tetragonal Mg4Rb2SeF8 in #87
functional: ML-HSEsol
remark: without LO-TO splitting
ω_max(Γ): 542 cm-1

monoclinic BeN2O6 in #3
functional: ML-r2SCAN meta-GGA
remark: without LO-TO splitting
ω_max(Γ): 1645 cm-1

orthorhombic Tm2CdO4 in #60
functional: ML-r²SCANh
remark: without LO-TO splitting
ω_max(Γ): 650 cm-1

monoclinic FeAgAs2O7 in #5
functional: ML-r²SCAN+U
remark: without LO-TO splitting
ω_max(Γ): 906 cm-1

rhombohedral In6Se3As2 in #166
functional: ML-r²SCAN+rVV10
remark: without LO-TO splitting
ω_max(Γ): 182 cm-1

orthorhombic ZnLi2O2 in #71
functional: ML-r2SCAN meta-GGA
remark: without LO-TO splitting
ω_max(Γ): 605 cm-1

hexagonal SnSr3O5 in #173
functional: ML-PBEsol+U
remark: without LO-TO splitting
ω_max(Γ): 675 cm-1

HfPtVO6 in P312
functional: ML-r2SCAN meta-GGA
remark: without LO-TO splitting
ω_max(Γ): 729 cm-1

rhombohedral HfH2S in #160
functional: ML-r2SCAN meta-GGA
remark: without LO-TO splitting
ω_max(Γ): 1415 cm-1

tetragonal VZnMg30O32 in #123
functional: ML-r²SCAN+U
remark: without LO-TO splitting
ω_max(Γ): 643 cm-1

rhombohedral Bi6Sc2HfTe17 in #146
functional: ML-r²SCAN+rVV10
remark: without LO-TO splitting
ω_max(Γ): 212 cm-1

monoclinic NiCu2YTe6 in #7
functional: ML-r²SCAN+rVV10
remark: without LO-TO splitting
ω_max(Γ): 213 cm-1

Cs3TaSe4 in I-43m
functional: ML-HSEsol
remark: without LO-TO splitting
ω_max(Γ): 288 cm-1

Sr2ZnMoO6 in Fm-3m
functional: ML-r2SCAN meta-GGA
remark: without LO-TO splitting
ω_max(Γ): 833 cm-1

tetragonal ordered Hf3Sn0.125Si0.875O8 in #111
functional: ML-r2SCAN meta-GGA
remark: without LO-TO splitting
ω_max(Γ): 921 cm-1

monoclinic Fe12Ti5Y8O40 in #13
functional: ML-r²SCANh
remark: without LO-TO splitting
ω_max(Γ): 797 cm-1